# Learned estimates of DFT results (not first-principles results)

We ran ML-r2SCAN+rVV10 on Sc2Ga3H3Cl12 (space group C2/c, monoclinic) and found that its E_CB2 − E_CB1 is 0.0 eV. When NbPd4In3 (space group P4/mmm, tetragonal) is calculated with ML-DFT-r2SCAN, the hyperbolic bandwidth is 0.00 eV. We ran ML-DFT-r2SCAN on NiGa2Al (space group Cmcm, orthorhombic) and found that its modulus of elasticity in tension is 137 GPa. We ran ML-DFT-r2SCAN on BaCaPd3Pb2 (space group Pmmn) and found that its density of states at the Fermi level is 0.48 per eV per atom. We ran ML-r2SCAN+rVV10 on a Bi(0001)/Pd-ended PdCoO2(0001) (delafossite structure) stack (remark: this method failed a lab check) and found that its Young contact angle θ_Y is 0 degrees. We ran ML-r2SCAN+rVV10 shifted to the HSE06 gap on K3AmCuPb2Cl11 (space group P1, triclinic) and found that its zero-frequency electronic refractive index is 1.8. When CdSnAs2 (space group I-42d, tetragonal) is calculated with ML-HSE06+D3, the net spin moment is 0.00 μB per atom. We ran ML-DFT-r2SCAN on Zr3Te (space group P2_1/m, monoclinic) and found that its product of resistivity and electron mean free path along the least favourable axis is 36 ×10⁻¹⁶ Ω m². We ran ML-DFT-r2SCAN on C4H10CaN2O10 (space group C2/c, monoclinic) and found that its polaron-renormalized electron effective mass is 14 mₑ. When ordered SbTe1.5Se0.5 (space group I4/m, tetragonal) is calculated with ML-r2SCAN+rVV10, the largest principal value of ω_p is 5.6 eV. When CrTaS4 (space group P2/m, monoclinic) is calculated with ML-r2SCAN+rVV10, the RMS Fermi velocity is 2.4 ×10⁵ m/s. We ran ML-DFT-r2SCAN on YCuZnGa2 (space group I-4m2) and found that its average sound velocity is 3.0 km/s.